Learned estimates of DFT results for known or invented materials:

Q: What does ML-r2SCAN+rVV10 give for a film of Cmcm BaPd(010) on P-3m1 tin diselenide (0001) (remark: this method failed a lab check)?
A: The work of interfacial separation is 1.33 J/m².

Task: estimate the ML-r2SCAN+rVV10 result for Im-3m Nb(110) on Immm K2PtS2(001) (remark: this method failed a lab check).
Answer: work of interfacial separation 0.49 J/m²